* Sr-Cu-Zn compound Sr₅Cu₂Zn [I4/mcm, #140]: ML-r²SCAN energy of formation -0.1 eV per atom
* BaMo₄O₈(PO₄)₂ [I-42m, #121], Nb_Mo: ML-HSE06 (remark: further charges may be stable) transition level above valence band (0/-1) 2.3 eV
* K₄BaGaAg₆F₂₇ [Ama2, #40]: ML-r²SCAN static permittivity 6.2
* Bi₂SnTe₄ (bismuth tin telluride) [R-3m, #166]: ML-HSE06 electronic permittivity 28
* D019 Ti₃Al(10-10) on top of tetragonal AgInSe₂(101): ML-r²SCAN+rVV10 with HSE06 band edges (remark: this method failed a lab check) electron barrier -0.1 eV
* amorphous As27Ge8Se65: ML-r²SCAN+rVV10 (remark: a learned potential made the glass) Young's modulus 14 GPa
* AgMnO₂ (silver manganese oxide) [C2/m, #12]: ML-r²SCAN+U and HSE06 electronic permittivity 5.9
* Ag₂BeHfO₄ (silver beryllium hafnium oxide) [Imm2, #44]: ML-r²SCAN mean electron mass 0.5 electron masses
* amorphous Al58Hf21Sr21 oxide: ML-r²SCAN with HSE06's shift (remark: a learned potential made the glass; this method failed a lab check) estimated Tauc gap 5.7 eV
* HfZr₂Ni₇Ir₉Ru₃N₄ [Pm, #6]: ML-r²SCAN bulk modulus 286 GPa
* In2Ir2O7 [Fd-3m], (110) surface: ML-r²SCAN+rVV10 work function 5.3 eV
* 1L-GaTe/ZrSiTe: ML-r²SCAN+rVV10 with HSE06 band edges (remark: this method failed a lab check) electron barrier 1.3 eV
* BiInO3/BaHf0.5Sn0.5O3 on BiAl0.25Sc0.75O3(001): an ML model of a dielectric-dependent hybrid + spin-orbit coupling (remark: this method failed a lab check) hole barrier from the first layer into the second 1.3 eV
* I41/a SrWO4(001) on P63/mmc Be(0001): ML-r²SCAN+rVV10 (remark: this method failed a lab check) work of separation 0.8 J/m²
* Li2CuGe3 [F-43m]: ML-r²SCAN, quasi-harmonic to first order mean linear thermal expansion at 300 K by r2SCAN 22 10⁻⁶/K
* 4H-SiC–Zr₀.₈Si₀.₂O₁.₇₁N₀.₁₉ interface: ML-r²SCAN with hybrid band edges (remark: a learned potential made the glass; this method failed a lab check) electron barrier 0.5 eV
* P-421m BaTe3(100) on Fd-3m MgAl2O4(100): ML-r²SCAN+rVV10 (remark: this method failed a lab check) work of separation 1.1 J/m²
* Ba2GdScH2O4 [P-4m2]: ML-r²SCAN energy of formation -2.7 eV per atom
* Ca-Pt-Pd compound Ca₂Pt₇Pd₃ [P2/m, #10], (10-1) facet: ML-r²SCAN surface energy 1.6 J/m²
* Lu₇SnGe₅O₂₀(AsO₄) [P1, #1]: ML-HSE06 estimated band gap 4.2 eV
* BaSr₃F₈ (barium strontium fluoride) [Pm-3m, #221]: ML-r²SCAN mean electron mass 0.6 electron masses
* Co₂ZnGe₂ (cobalt zinc germanide) [P-3m1, #164]: ML-HSE06 estimated band gap 0.0 eV
* Ba₃Y₂O₆ (barium yttrium oxide) [I4/mmm, #139], Gaᵢ: an ML model of the study of a defect (r²SCAN, against HSE06's band edges) (remark: further charges may be stable) defect's formation energy in mid-gap, under the growth that favours it -0.3 eV
* ZnTiMoO6 [Pbcn]: ML-HSE06 estimated band gap 3.7 eV
* GaAs–In₀.₁₈₇₅Al₀.₈₁₂₅As₀.₂₅P₀.₆₂₅Sb₀.₁₂₅ heterointerface, pseudomorphic on GaAs(001): ML-HSE06 + spin-orbit coupling (remark: this method failed a lab check) electron barrier from the first layer into the second 0.0 eV
* P-4m2 AlInAs2(001) [zincblende (100)] on I41/amd TiO2(112), fit 3: ML-r²SCAN+rVV10 (remark: this method failed a lab check) work of separation 0.5 J/m²
* Bi₂Ge₂O₇ [Fd-3m, #227], Va_O: ML-DD-RSH-CAM (remark: further charges may be stable) transition level above valence band (+1/0) 3.3 eV
* PbCoHBP₂O₉ [P-1, #2]: ML-r²SCAN+U (remark: without LO-TO splitting) top optical phonon 2927 cm⁻¹
* TaRu3Ga2 [P-3m1], (01-12) surface: ML-r²SCAN work function 4.7 eV
* Sr₂GaNbO₆ (strontium gallium niobium oxide) [I4/m, #87], Ho_Sr: ML-r²SCAN with HSE06 band edges (remark: further charges may be stable; 4f levels left out) transition level above valence band (+1/0) 4.2 eV
* 1L-GaTe/Hf(0001): ML-r²SCAN+rVV10 with HSE06 band edges (remark: this method failed a lab check) electron barrier 0.7 eV
* bilayer InSiSe3: ML-r²SCAN+rVV10 (remark: this method failed a lab check) work of separation 0.25 J/m²